Every entry in this file is a machine-learned estimate of what the listed functional would return, not a calculated or measured result. Some random noise has been added.

Within the ML-predicted HSE06 approximation, the neutral-state binding energy for a single O atom replacing Se paired with Au substituting for Mo at nearest-neighbour distance in monolayer MoSe2 takes the value 0.59 eV.
In this work, the pair binding energy (energy of the isolated neutral defects minus that of the neutral pair) for W substituting for La as a nearest neighbour of Ni on the La sublattice in hexagonal La2O3 at the ML-predicted HSE06 level is 1.4 eV.
If you need the complex binding energy (sum of the two neutral formation energies minus that of the neutral pair) for N at an interstitial site in the first coordination shell of interstitial vanadium in germanium, ML-predicted HSE06 gives 2.7 eV.
Using ML-predicted HSE06, we find that the pair binding energy (neutral charge states, negative if unbound) for Se on the S sublattice directly beside the Zn interstitial in bulk 2H-WS2 is 0.24 eV.
When the Sb(0001)-on-matlockite-type LaOBr(001) interface carrying a sheet density of 2.2e14 F atoms per cm² (remark: not checked against measurements) is treated with ML-predicted r2SCAN, the work of adhesion (energy per area to part the interface into relaxed surfaces, leaving the impurity where the energy is lower) is 0.4 J/m².
When an extra Zn atom between lattice sites at the boundary between Si(111) and a film of W5Si3 (remark: an idealized interface) is treated with ML-predicted r2SCAN, the segregation energy (dopant energy at the best interface site minus that inside the semiconductor) is about -1.8 eV.
Checked the ML-predicted r2SCAN interfacial work of separation for La2SiO5(-101) (X1 oxyorthosilicate structure) coated with Mo(110), with an amount of Al equivalent to 0.43 ML at the boundary (remark: not checked against measurements) and got 0.9 J/m².
We report the ML-predicted HSE06 association energy (energy released on pairing, with all species neutral) for the Bi_N substitutional defect adjacent to Ca occupying one B site in BN (P63/mmc) as 4.1 eV.
Going by ML-predicted HSE06, the trap binding energy (last interstitial only, all species neutral, positive if trapped) for silicon containing an extra Cl atom between lattice sites attached to a vacancy with three Al on neighbouring lattice sites should be 4.7 eV.
